# Approximate values from a learned model for materials that may not exist

NbAs (103) deposited on Nb3Ge (100) by ML-r2SCAN+rVV10 (remark: this method failed a lab check) => work of separation 3.22 J/m²